{"compound": "LuAl3C3", "space_group": "R3m, no. 160", "method": "ML-DFT-r2SCAN", "bulk modulus [GPa]": 170}
{"compound": "TaMnAl", "space_group": "Cmcm, no. 63", "system": "(021) surface", "method": "ML-DFT-r2SCAN", "surface energy [J/m2]": 2.45}
{"compound": "CuMnTe2", "space_group": "I-42d, no. 122", "system": "(102) surface", "method": "ML-DFT-r2SCAN", "work function [eV]": 5.43}
{"compound": "junction between β-Al1.25In0.5Ga0.25O3 and β-Ga0.75Al1.25O3 on β-Ga2O3(010)", "method": "an ML model of a dielectric-dependent hybrid + SOC", "remark": "this method failed a lab check", "hole barrier from the first layer into the second [eV]": -0.09}
{"compound": "β-calcium tetraborate", "system": "H_i center, defect formation energy minimized over growth conditions", "method": "ML-r2SCAN with HSE06 band edges", "remark": "further charges may be stable", "formation energy with Fermi level in mid gap [eV]": 2.33}
{"compound": "ScZnGa6", "space_group": "Cmmm, no. 65", "method": "ML-DFT-r2SCAN", "formation energy [eV/atom]": -0.15}
{"compound": "Ag(001) coating on LiNbO3(11−20)", "method": "ML-r2SCAN+rVV10 with HSE06 band edges", "electron barrier [eV]": 0.69}
{"compound": "Co3LiO4", "space_group": "Pmn21, no. 31", "system": "(120) surface", "method": "ML-DFT-r2SCAN", "surface energy [J/m2]": 0.98}
{"compound": "monolayer WSi2N4 supported on Pb(100)", "method": "ML-r2SCAN+rVV10 with HSE06 band edges", "remark": "this method failed a lab check", "electron barrier [eV]": 0.78}
{"compound": "Mn3CuNi2O6", "space_group": "Cmmm", "method": "ML-r2SCAN+U", "hole mass [m_e]": 1.86}
{"compound": "MgZrSi2O7", "space_group": "Cm", "method": "ML-r2SCAN, quasi-harmonic to first order", "mean linear thermal expansion at 300 K by r2SCAN [10⁻⁶/K]": 1.9}
{"compound": "Sc6P5Se", "space_group": "C2/m, no. 12", "system": "(112) surface", "method": "ML-DFT-r2SCAN", "surface energy [J/m2]": 0.84}
{"compound": "CsMgCl3", "space_group": "Pm-3m", "method": "ML-DFT-HSE06", "electronic permittivity": 2.89}
{"compound": "rhombohedral RbLaS2(10-14)/monoclinic V2Se9(110) stack", "method": "ML-r2SCAN+rVV10 with HSE06 band edges", "valence offset (film less substrate) [eV]": -0.57}
{"compound": "tetragonal AgGaS2(101)/cubic Si(111) stack, lattice match 4", "method": "ML-r2SCAN+rVV10 with HSE06 band edges", "valence offset (film less substrate) [eV]": -0.99}
{"compound": "La10Ni3Pt9", "space_group": "P31, no. 144", "system": "(10-10) surface", "method": "ML-DFT-r2SCAN", "surface energy [J/m2]": 1.00}
{"compound": "VRh3 contact on CdS(10-10)", "method": "ML-DFT-r2SCAN", "interface energy [J/m²]": 0.91}
{"compound": "Ba3ZrO5", "space_group": "P21/m, no. 11", "system": "(301) surface", "method": "an ML model of the study of adsorption in HSE06 (starting from r2SCAN's structures)", "adsorption energy of CO by HSE06 [eV]": -0.71}
{"compound": "In(101) on MgF2(101) (rutile structure)", "method": "ML-r2SCAN+rVV10 with HSE06 band edges", "electron barrier [eV]": 2.68}
{"compound": "S4O12", "space_group": "P-421c, no. 114", "method": "ML-DFT-r2SCAN", "remark": "without LO-TO splitting", "highest zone-center phonon [cm-1]": 1431}
{"compound": "ZrCl4", "space_group": "P2/c", "method": "ML-r2SCAN+rVV10", "formation energy [eV/atom]": -2.17}
{"compound": "FrAuSn2", "space_group": "Cmcm", "system": "(110) surface", "method": "ML-DFT-r2SCAN", "surface energy [J/m2]": 0.26}
{"compound": "ZnMo2O7", "space_group": "P21", "system": "F on O's site", "method": "ML-r2SCAN with HSE06 band edges", "remark": "further charges may be stable", "transition level above valence band (+1/0) [eV]": 3.53}
{"compound": "V2H contact on InGaAs2(110)", "method": "ML-DFT-r2SCAN", "interface energy [J/m²]": 0.85}